Estimates for ideal, clean interfaces

surrogate r2SCAN+rVV10 predicts that Fm-3m LaSe(100) on I41/amd YSi2(001) has a work of separation of 1.53 J/m².